Learned estimates of DFT results for possibly hypothetical materials (not calculations):

ML-HSE06 predicts that mercuric tungstate (C2/c) has a ΔE_f of -1.53 eV per atom. ML-r²SCAN+rVV10 predicts that Mg2Ca2Sn3O10 (Cmce) has a ΔE_f of -2.52 eV per atom. ML-r2SCAN predicts that V13Zr2 (P-1) has a ΔE_f of 0.05 eV per atom. ML-r²SCAN+rVV10 predicts that Rb2TcBr5Cl (P2/m) has a ΔE_f of -1.37 eV per atom.